# Neural-network predictions for known or invented materials (not calculations)

ML-r²SCAN run on Ru₃MgTl₂F₁₂ (space group R3̄m) finished: estimated band gap = 0.2 eV
ML-r²SCAN run on Co14Au (space group P42/mnm) finished: estimated band gap = 0.0 eV
ML-r²SCAN run on ZnCo₂C (space group R3̄m) finished: estimated band gap = 0.0 eV
ML-r²SCAN run on Zn₂Ni₄Ho₂C (space group I4/mmm) (remark: 4f levels left out) finished: estimated band gap = 0.0 eV
ML-r²SCAN run on barium zinc tungstate (Ba₂ZnWO₆) (space group P3₂21) finished: estimated band gap = 3.5 eV
ML-r²SCAN+rVV10 run on Zn2BeS3 (space group Cc) finished: estimated band gap = 3.5 eV
ML-r²SCAN run on Mo₂V₂LaN₄ (space group P2/m) finished: estimated band gap = 0.0 eV
ML-r²SCAN+U run on FeCrMn₉Mg₆O₂₇ (space group C2/m) finished: estimated band gap = 0.9 eV
ML-r²SCAN run on SnSrO (space group P4/nmm) finished: estimated band gap = 0.0 eV
ML-r²SCAN run on Fe₃CrNb₂ (space group P6₃/mmc) finished: estimated band gap = 0.0 eV
ML-r²SCAN+rVV10 run on GaCu₅Te₄ (space group I4̄2m) finished: estimated band gap = 0.0 eV
ML-r²SCAN+rVV10 run on In₂Pt₂Ni (space group I4/mmm) finished: estimated band gap = 0.0 eV